Surrogate-model predictions

| Crystal | Theory | Remark | Work of separation W_sep [J/m²] |
|---|---|---|---|
| YScO3 (001) [Pnma] with a ZrTe3 (001) [P21/m] overlayer | estimated r²SCAN+rVV10 | this method failed a lab check: work of separation | 0.55 |
| Pnma ZrPtGe(001) on F-43m CdSe(110) | estimated r²SCAN+rVV10 | this method failed a lab check: work of separation | 1.33 |
| Sc2Si2O7 (010) [C2/m] with a HgIn (10-14) [R-3m] overlayer | estimated r²SCAN+rVV10 | this method failed a lab check: work of separation | 0.66 |
| YNi2 (111) [Fd-3m] with an Au (111) [Fm-3m] overlayer | estimated r²SCAN+rVV10 | - | 3.18 |
| P-6m2 ZrTe(10-10) on Im-3m Li(100) | estimated r²SCAN+rVV10 | - | 1.14 |
| P6/mmm LaGa2(0001) on C2/c CaAl4O7(110) | estimated r²SCAN+rVV10 | this method failed a lab check: work of separation | 1.91 |
| YH2 (111) [Fm-3m] with a Mg (10-10) [P63/mmc] overlayer | estimated r²SCAN+rVV10 | - | 1.22 |
| PtF4 (110) [Fdd2] with a MgPSe3 (0001) [R-3] overlayer | estimated r²SCAN+rVV10 | - | 0.31 |
| CuScO2 (11-20) [P63/mmc] with a ZnIn2Se4 (100) [I-4] overlayer | estimated r²SCAN+rVV10 | - | 0.6 |
| Pm-3m K3OI(100) on P-421m BaSe3(001) | estimated r²SCAN+rVV10 | - | 0.64 |
| Cmcm ZrSi(010) on Fm-3m MgSe(100) | estimated r²SCAN+rVV10 | this method failed a lab check: work of separation | 1.06 |
| TiO2 (101) [P42/mnm] with a LaGaO3 (110) [Pnma] overlayer | estimated r²SCAN+rVV10 | - | 1.55 |
| RbHoS2 (0001) [R-3m] with a GaAs (111)B [F-43m] overlayer | estimated r²SCAN+rVV10 | - | 0.57 |
| P6/mmm YCu5(0001) on R3c Ag3AsS3(11-20) | estimated r²SCAN+rVV10 | this method failed a lab check: work of separation | 2.12 |
| P (010) [Cmce] with a NiSi (111) [Pnma] overlayer | estimated r²SCAN+rVV10 | this method failed a lab check: work of separation | 1.66 |
| RbDyO2 (0001) [R-3m] with an Y3Ge5 (001) [Fdd2] overlayer | estimated r²SCAN+rVV10 | this method failed a lab check: work of separation | 0.35 |
| SiO2 (100) [P41212] with a Cr3C (001) [Pnma] overlayer | estimated r²SCAN+rVV10 | this method failed a lab check: work of separation | 3.17 |
| TbNiSb (110) [F-43m] with a PdS (101) [P42/m] overlayer | estimated r²SCAN+rVV10 | - | 2.34 |
| VN (100) [Fm-3m] with a CoGa3 (001) [P42/mnm] overlayer | estimated r²SCAN+rVV10 | - | 1.79 |
| Fm-3m GeTe(100) on P63/mmc BaAgSb(0001) | estimated r²SCAN+rVV10 | - | 0.5 |
| Pb (111)/M′-fergusonite-type YTaO4 (010) interface | estimated r²SCAN+rVV10 | this method failed a lab check: a work of adhesion's change between two substrates | 0.44 |
| Ba3P2O8 (0001) [R-3m] with a PtCoO2 (01-12) [R-3m] overlayer | estimated r²SCAN+rVV10 | this method failed a lab check: work of separation | 0.47 |
| Al4CO4 (110) [Cmc21] with a Cu (100) [Fm-3m] overlayer | estimated r²SCAN+rVV10 | this method failed a lab check: work of separation | 0.77 |
| R-3m RbNdSe2(10-14) on Fm-3m Mg2Ge(110) | estimated r²SCAN+rVV10 | - | 0.79 |
| As2Te3 (201) [C2/m] with a Pd3S (111) [Cmcm] overlayer | estimated r²SCAN+rVV10 | this method failed a lab check: work of separation | 1.72 |
| R-3m LiPb(11-20) on P63/mcm Ti5Si3(10-11) | estimated r²SCAN+rVV10 | - | 1.89 |
| Sb (0001) [R-3m] with a MoB2 (10-14) [R-3m] overlayer | estimated r²SCAN+rVV10 | - | 1.21 |
| Nd2O2S (0001) [P-3m1] with a Pd (100) [Fm-3m] overlayer | estimated r²SCAN+rVV10 | this method failed a lab check: work of separation | 1.51 |
| CuAu3 (111) [Pm-3m] with an Ir (110) [Fm-3m] overlayer | estimated r²SCAN+rVV10 | - | 3.51 |
| Ta2O5 (100) [C2/c] with an Al5C3N (0001) [P63/mmc] overlayer | estimated r²SCAN+rVV10 | - | 1.15 |
| SnTe (100) [Fm-3m] with a Hf2S (10-10) [P63/mmc] overlayer | estimated r²SCAN+rVV10 | this method failed a lab check: work of separation | 1.52 |
| Sc2C (0001) [P-3m1] with a Zr3Te (110) [I-4] overlayer | estimated r²SCAN+rVV10 | - | 2.71 |